Machine-learning estimates, not calculations

| Formula | Space group | System | Functional | Result |
|---|---|---|---|---|
| HfO2 | Pca21 | single Y atom replacing Hf adjacent to Nb on the Hf sublattice | ML-HSE06 | binding energy (positive if they attract) (Nb_Hf(-3) + Y_Hf(-1) → Nb_Hf–Y_Hf(-4)) -0.26 eV |
| h-BN | - | O_N-Sb_B pair | ML-HSE06 | binding energy (positive if they attract) (O_N(0) + Sb_B(0) → O_N–Sb_B(0)) 3.32 eV |
| 4H-SiC | - | B on C's site next to Cd on Si's site | ML-HSE06 | binding energy (Fermi level at the conduction band's bottom) -1.48 eV |
| alpha-quartz GeO2 | P3121 | first-neighbour pair formed by Mg at a site normally held by Ge and the H_i defect | estimated HSE06 | binding energy (positive if they attract) (Fermi level at the host's own trapped hole's level) -0.15 eV |